Surrogate-model predictions

Al2O3, Cu on the Al site paired with a Al vacancy, q = -4, corundum by ML-r2SCAN => long-range migration barrier 2.32 eV